The ML-estimated atomic volume Ω of Cr1 K1 O7 P2 lies near 12.89 Å³ per atom.
The ML-estimated atomic volume Ω of K3Tm3In2As2Se12 lies near 27.2 Å³ per atom.
The ML-estimated atomic volume Ω of P63/m Zr3Cd3CuF20 lies near 13.98 Å³ per atom.
The ML-estimated atomic volume Ω of B3 Ba4 K1 O9 lies near 16.21 Å³ per atom.
The ML-estimated atomic volume Ω of B2 Cr4 O18 Sr1 Tm3 lies near 12.47 Å³ per atom.
The ML-estimated atomic volume Ω of As4 Ba3 S12 Y2 (C2/m) lies near 25.8 Å³ per atom.
The ML-estimated atomic volume Ω of Bi1 F2 K1 Mo1 O4 lies near 15.41 Å³ per atom.
The ML-estimated atomic volume Ω of Br5 H2 Ir1 O2 Te6 lies near 28.2 Å³ per atom.